Machine-learning estimates, not calculations

Pm-3m LaPb3(100) on Fm-3m TiN(100)
functional: ML-predicted r2SCAN+rVV10
work of separation: 1.2 J/m²

Fm-3m iridium(111)/P6_3/mcm Hf5Si3(0001)
functional: ML-predicted r2SCAN+rVV10
work of separation: 4.9 J/m²

Pm-3m trinickel silicide (110)/P6_222 niobium disilicide (10-10)
functional: ML-predicted r2SCAN+rVV10
work of separation: 5.1 J/m²

Pm-3m NdCd(100)/Fm-3m aluminum(111)
functional: ML-predicted r2SCAN+rVV10
work of separation: 2.2 J/m²

P6/mmm LaGa2(10-11)/Pm-3m strontium titanate (100)
functional: ML-predicted r2SCAN+rVV10
remark: this method failed a lab check: work of separation
work of separation: 1.5 J/m²

rhodium(111)/Sn-terminated orthorhombic perovskite-type strontium stannate (010) stack
functional: ML-predicted r2SCAN+rVV10
remark: this method failed a lab check: a work of adhesion's change between two substrates
work of separation: 2.2 J/m²

P6/mmm ThNi2(0001)/C2/m Ni3Sn4(001)
functional: ML-predicted r2SCAN+rVV10
work of separation: 3.4 J/m²

I4/mmm Ca4P2O(110) on R-3m Sr2NI(10-14)
functional: ML-predicted r2SCAN+rVV10
work of separation: 0.6 J/m²

I4/mmm diplatinum silicide (112)/P4/mmm iron platinum (101)
functional: ML-predicted r2SCAN+rVV10
work of separation: 3.1 J/m²

P6_3/mmc copper(II) sulfide (0001)/Fdd2 Sr3P4(010)
functional: ML-predicted r2SCAN+rVV10
remark: this method failed a lab check: work of separation
work of separation: 1.1 J/m²

I41md TaP(101) on I4/m Zr5Te4(110)
functional: ML-predicted r2SCAN+rVV10
work of separation: 1.5 J/m²

I-4 ZnIn2Se4(100) on P63/mmc CuScO2(11-20)
functional: ML-predicted r2SCAN+rVV10
work of separation: 0.6 J/m²